Learned estimates of DFT results for possibly hypothetical materials (not calculations):

We ran ML-hybrid DFT (HSE06) on BiCaO5P (P-1) and found that its reflectance in the transparent region below the gap is 0.09.
We ran ML-hybrid DFT (HSE06) on Lu2O5V (P212121) and found that its reflectance in the transparent region below the gap is 0.13.
We ran ML-hybrid DFT (HSE06) on CuO3Ti (Cc) and found that its reflectance in the transparent region below the gap is 0.16.
When Gd5Mo2O12 (C2/m) is calculated with ML-hybrid DFT (HSE06), the reflectance in the transparent region below the gap is 0.14.
We ran ML-r2SCAN and HSE06 on Mg5O40Sr14Zn21 (Cm) and found that its reflectance in the transparent region below the gap is 0.09.
We ran ML-hybrid DFT (HSE06) on AsBaO6Pt (P312) and found that its reflectance in the transparent region below the gap is 0.14.
When S7Sr4W3 (Fm-3m) is calculated with ML-hybrid DFT (HSE06), the reflectance in the transparent region below the gap is 0.20.
We ran ML-DFT (r2SCAN) on KLa2O6Ta (P21/c) and found that its reflectance in the transparent region below the gap is 0.11.